Estimated by a model fitted to DFT

| crystal | space group | system | method | binding energy of the complex (positive if bound) for (Sc$_{\mathrm{Al}}$–W$_{\mathrm{Al}}$)[+] from Sc$_{\mathrm{Al}}$[0] + W$_{\mathrm{Al}}$[+] [eV] |
|---|---|---|---|---|
| θ-Al$_2$O$_3$ | C2/m, #12 | tungsten substituting for aluminum neighboring scandium substituting for aluminum (W$_{\mathrm{Al}}$–Sc$_{\mathrm{Al}}$) | ML-HSE | 0.06 |